Output of a DFT surrogate for materials that may not exist (not first-principles results)

When hexagonal Co₂SnSb in P6̄m2, no. 187 is calculated with ML-r²SCAN, the fraction of daylight transmitted by a 10-nm-thick film is 32.5 %.

We ran ML-r²SCAN on tetragonal CaZn₂In₁₇Ga₁₂Ir₃ in P4/mmm, no. 123 and found that its fraction of daylight transmitted by a 10-nm-thick film is 13.7 %.

When La3YSe4 in Cmmm is calculated with ML-r²SCAN+rVV10, the fraction of daylight transmitted by a 10-nm-thick film is 72.4 %.

When hexagonal MgTi₂AlZnPd in P6̄m2, no. 187 is calculated with ML-r²SCAN, the fraction of daylight transmitted by a 10-nm-thick film is 23.7 %.

When rhombohedral Ca₂GeIn in R3m, no. 160 is calculated with ML-r²SCAN+rVV10, the fraction of daylight transmitted by a 10-nm-thick film is 28.1 %.

We ran ML-r²SCAN on cubic Ba₈CaSc₂₁Ta₁₄ in I4̄3m, no. 217 and found that its fraction of daylight transmitted by a 10-nm-thick film is 26.3 %.

When Y6CdSn3S2 in C2/m is calculated with ML-r²SCAN, the fraction of daylight transmitted by a 10-nm-thick film is 33.4 %.

When orthorhombic CuPt₂S₄ in Imma, no. 74 is calculated with ML-r²SCAN, the fraction of daylight transmitted by a 10-nm-thick film is 28.1 %.

We ran ML-r²SCAN on orthorhombic GdPdZn in Pnma, no. 62 and found that its fraction of daylight transmitted by a 10-nm-thick film is 30.6 %.

When orthorhombic Na₂B₂₉ in Imm2, no. 44 is calculated with ML-r²SCAN, the fraction of daylight transmitted by a 10-nm-thick film is 72.4 %.

We ran ML-r²SCAN on AlZnAg6Se24 in P6/mmm and found that its fraction of daylight transmitted by a 10-nm-thick film is 42.5 %.

We ran ML-r²SCAN on Co8Ru8OsGa15 in Fm-3m and found that its fraction of daylight transmitted by a 10-nm-thick film is 27.6 %.

When monoclinic Mg₃TaSi₂ in Pc, no. 7 is calculated with ML-r²SCAN, the fraction of daylight transmitted by a 10-nm-thick film is 21.3 %.

We ran ML-r²SCAN on tetragonal SrCaGa in I4mm, no. 107 and found that its fraction of daylight transmitted by a 10-nm-thick film is 51.2 %.

We ran ML-r²SCAN+rVV10 on TaTe3 in C2/m and found that its fraction of daylight transmitted by a 10-nm-thick film is 35.8 %.

When orthorhombic CoNiGeAs in Pmn2₁, no. 31 is calculated with ML-r²SCAN+rVV10, the fraction of daylight transmitted by a 10-nm-thick film is 23.2 %.

We ran ML-r²SCAN on Cu3SiSe2S2 in C2 and found that its fraction of daylight transmitted by a 10-nm-thick film is 85.1 %.

When GdY2S4 in P2/m is calculated with ML-r²SCAN, the fraction of daylight transmitted by a 10-nm-thick film is 90 %.

When tetragonal Sr₂Bi in I4/mmm, no. 139 is calculated with ML-r²SCAN+rVV10, the fraction of daylight transmitted by a 10-nm-thick film is 41.7 %.

We ran ML-r²SCAN on ZrMgAuZn in F-43m and found that its fraction of daylight transmitted by a 10-nm-thick film is 32.4 %.

We ran ML-r²SCAN on trigonal La₃TiO₂ in P3̄m1, no. 164 and found that its fraction of daylight transmitted by a 10-nm-thick film is 31.1 %.

We ran ML-r²SCAN+rVV10 on cubic thorium monotelluride in Fm3̄m, no. 225 and found that its fraction of daylight transmitted by a 10-nm-thick film is 60.7 %.

We ran ML-r²SCAN on Mg2TiGa4 in I4/mmm and found that its fraction of daylight transmitted by a 10-nm-thick film is 16.4 %.

We ran ML-r²SCAN on Mg5PdPt6 in Immm and found that its fraction of daylight transmitted by a 10-nm-thick film is 24.4 %.